# Neural-network predictions

At the ML-r2SCAN+rVV10 level, tetragonal Zn2HgSe3 in I-4m2, tetragonal shows a predicted bandgap of 0.77 eV.

According to ML-r2SCAN, monoclinic Pt12Ru14Cu7Al6 in P2/m, monoclinic has a predicted bandgap of 0.00 eV.

At the ML-r2SCAN level, orthorhombic CdAcPO in Pbcn, orthorhombic shows a predicted bandgap of 1.50 eV.

At the ML-r2SCAN+U level, Ca2TiO3F in Pmmn shows a predicted bandgap of 1.39 eV.

According to ML-r2SCAN+rVV10, rhombohedral C20H12Mg3N14O6 in R3m, rhombohedral has a predicted bandgap of 3.72 eV.

According to ML-r2SCAN, CaSc3Cu6Ni5 in R32 has a predicted bandgap of 0.00 eV.

According to ML-r2SCAN, trigonal Tc12Zr2Ca8O39 in P3m1, trigonal has a predicted bandgap of 0.00 eV.

According to ML-r2SCAN, triclinic PtCu4Fe3Sc16 in P1, triclinic has a predicted bandgap of 0.00 eV.

According to ML-r2SCAN, tetragonal Zn4Cu5Pd4Sr in I4/mcm, tetragonal has a predicted bandgap of 0.00 eV.

At the ML-r2SCAN level, CuMnS2 in I-42d shows a predicted bandgap of 0.00 eV.

At the ML-r2SCAN level, orthorhombic BiCo5Ni12 in Immm, orthorhombic shows a predicted bandgap of 0.00 eV.

At the ML-r2SCAN level, Sc6FeSi2 in P-62m shows a predicted bandgap of 0.00 eV.

At the ML-r2SCAN level, tetragonal AlNiTi2 in I4/mmm, tetragonal shows a predicted bandgap of 0.00 eV.

At the ML-r2SCAN+rVV10 level, triclinic Y4Nd2Li6Te9Se3 in P-1, triclinic (remark: 4f levels left out) shows a predicted bandgap of 1.46 eV.

According to ML-r2SCAN, NiPd4Ru3 in P-3m1 has a predicted bandgap of 0.00 eV.

According to ML-r2SCAN+rVV10, triclinic C12H12Cl2CoN2 in P-1, triclinic has a predicted bandgap of 1.78 eV.